# Predictions of a model fitted to DFT for possibly hypothetical materials (not first-principles results)

Q: What does ML-r2SCAN+rVV10 with HSE06 band edges give for ML antimonene/Sc(10-10) (remark: this method failed a lab check)?
A: The electron Schottky barrier is 1.27 eV.

Task: estimate the ML-r2SCAN+rVV10 with HSE06 band edges result for monolayer WSe2 on NbS2 (remark: this method failed a lab check).
Answer: electron Schottky barrier 1.92 eV

Task: estimate the ML-r2SCAN+rVV10 with HSE06 band edges result for ML SnO/Cu(100) (remark: this method failed a lab check).
Answer: electron Schottky barrier 1.59 eV

Task: estimate the ML-r2SCAN+rVV10 with HSE06 band edges result for ML h-BN/NiSi2(111) (remark: this method failed a lab check).
Answer: electron Schottky barrier 3.20 eV

Q: What does ML-r2SCAN+rVV10 with HSE06 band edges give for ML WSe2/Zr(10-10) (remark: this method failed a lab check)?
A: The electron Schottky barrier is 0.75 eV.

Task: estimate the ML-r2SCAN+rVV10 with HSE06 band edges result for ML ZrSe3/Sb(01-12) (remark: this method failed a lab check).
Answer: electron Schottky barrier 0.42 eV

Q: What does ML-r2SCAN+rVV10 with HSE06 band edges give for ML MoSe2/VSe2 (remark: this method failed a lab check)?
A: The electron Schottky barrier is 1.28 eV.

Task: estimate the ML-r2SCAN+rVV10 with HSE06 band edges result for ML TiS3/IrO2(110) (remark: this method failed a lab check).
Answer: electron Schottky barrier 0.15 eV

Q: What does ML-r2SCAN+rVV10 with HSE06 band edges give for ML MoSSe (Se side down)/VTe2 (remark: this method failed a lab check)?
A: The electron Schottky barrier is 1.19 eV.

Q: What does ML-r2SCAN+rVV10 with HSE06 band edges give for monolayer α-In2Se3 (octahedral In down) on NiSi2(110) (remark: this method failed a lab check)?
A: The electron Schottky barrier is -0.37 eV.

Task: estimate the ML-r2SCAN+rVV10 with HSE06 band edges result for monolayer WSi2N4 on Pb(111) (remark: this method failed a lab check).
Answer: electron Schottky barrier 0.64 eV

Q: What does ML-r2SCAN+rVV10 with HSE06 band edges give for ML HfS2/Ta(110) (remark: this method failed a lab check)?
A: The electron Schottky barrier is 0.50 eV.

Q: What does ML-r2SCAN+rVV10 with HSE06 band edges give for ML PdS2/Mg(0001) (remark: this method failed a lab check)?
A: The electron Schottky barrier is 0.75 eV.

Q: What does ML-r2SCAN+rVV10 with HSE06 band edges give for ML TiS3/Mo(111) (remark: this method failed a lab check)?
A: The electron Schottky barrier is 0.05 eV.

Q: What does ML-r2SCAN+rVV10 with HSE06 band edges give for monolayer PtTe2 on Ti2CCl2 (remark: this method failed a lab check)?
A: The electron Schottky barrier is 0.76 eV.

Q: What does ML-r2SCAN+rVV10 with HSE06 band edges give for ML Sb2Te3/Ru(11-20) (remark: this method failed a lab check)?
A: The electron Schottky barrier is -0.09 eV.